Values estimated by a neural network for known or invented materials.

ML-r2SCAN+rVV10 with HSE06 band edges run on monolayer ZrS3 on Mg(0001) (remark: this method failed a lab check) finished: φBn = 0.0 eV
ML-r2SCAN run on ErF19H6PtRa3 (P-1, No. 2) finished: conduction-band effective mass = 23 m₀
ML-r2SCAN with hybrid band edges run on amorphous TaBO4/InGaAs2 (remark: a learned potential made the glass; this method failed a lab check) finished: ΔEc (TaBO4 relative to InGaAs2) = 2.3 eV
ML-r2SCAN run on Ca2BiSbO6 (P31m) finished: mh* = 1.7 m₀
ML-r2SCAN+D3 run on non-crystalline Si0.11As0.05Se0.84 (remark: a learned potential made the glass) finished: E_form = -0.1 eV per atom
ML-r2SCAN run on Mg2ScTaN4 (R3) finished: mh* = 1.1 m₀
ML-r2SCAN run on OTeTh (P4/nmm, No. 129), neutral O-site vacancy (V_O), O-rich conditions finished: ΔEf = 6.7 eV
ML-r2SCAN run on Na4Al5Ga3Si19Ag4Ge4 (P1) finished: bulk modulus B = 75 GPa